Neural-network predictions for known or invented materials (not simulated directly).

Compound & Symmetry & Functional & Result \\
\hline
Ba3Sb4As2Pt2Rh4 (210) surface & P2221 & ML-DFT (r2SCAN) & surface energy 0.7 J/m2 \\
La2SiO5(100) with an Au(111) overlayer & - & ML-r²SCAN+rVV10 with HSE06 band edges & electron barrier 3.8 eV \\